Machine-learning estimates, not calculations

compound; symmetry; case; method; result
quartz-type germania; -; K at an interstitial site neighboring Ge-site Mg (K_{i}–Mg_{Ge}); ML-predicted HSE06; binding energy (positive if they attract) (Fermi level at the conduction band's bottom) 1 eV
IGZO; P2/m, monoclinic; Ga-site Si neighboring In-site Hf (SiGa–HfIn), alloy in an ordered configuration; ML-predicted HSE06; binding energy (positive if they attract) (Fermi level at mid-gap) -0.13 eV
indium(III) phosphide; -; Na at an interstitial site neighboring In-site Na (Na_{i}–Na_{In}); surrogate HSE06; binding energy (positive if they attract) (Na_In(-2) + Na_i(+1) → Na_In–Na_i(-1)) 0.88 eV
gallium(III) nitride; -; vanadium at an interstitial site neighboring a native Ga interstitial; ML-HSE06; binding energy (positive if they attract) (Ga_i(+1) + vanadium_i(+1) → Ga_i–vanadium_i(+2)) 0.85 eV
aluminum nitride; -; Al-site Y neighboring N-site As (YAl–AsN); estimated HSE06; binding energy (positive if they attract) (Fermi level at the valence band's top) 0.96 eV
4H-SiC; P63mc; Sb on C's site next to interstitial Mn; ML-predicted HSE06; binding energy (positive if they attract) (Sb_C(+1) + Mn_i(+1) → Sb_C–Mn_i(+2)) -0.12 eV
monoclinic HfO2; P21/c; interstitial Be next to interstitial Li; estimated HSE06; binding energy (positive if they attract) (Fermi level at the host's own trapped hole's level) -0.27 eV
silicon; -; Mn at an interstitial site neighboring a lattice vacancy (Mn_{i}–V_{Si}); ML-HSE06; binding energy (positive if they attract) (v_Si(-1) + Mn_i(+1) → v_Si–Mn_i(0)) 2.86 eV
alpha-Al2O3; R-3c; S on O's site next to Sn on Al's site; ML-estimated HSE06; binding energy (positive if they attract) (S_O(0) + Sn_Al(+1) → S_O–Sn_Al(+1)) 0.41 eV
germanium; -; Li at an interstitial site neighboring substitutional P (Li_{i}–P_{Ge}); surrogate HSE06; binding energy (positive if they attract) (P_Ge(+1) + Li_i(+1) → P_Ge–Li_i(+2)) -0.38 eV
monoclinic zirconium dioxide; -; Zr-site Sn neighboring O-site As (SnZr–AsO); ML-HSE06; binding energy (positive if they attract) (As_O(+1) + Sn_Zr(0) → As_O–Sn_Zr(+1)) 0.66 eV
α-quartz silicon dioxide; P3221, trigonal; H at an interstitial site neighboring Si-site K (H_{i}–K_{Si}); estimated HSE06; binding energy (positive if they attract) (Fermi level at the conduction band's bottom) -1.05 eV
zinc-blende GaAs; F-43m; As on Ga's site next to interstitial F; ML-HSE06; binding energy (positive if they attract) (between neutral defects) 1.23 eV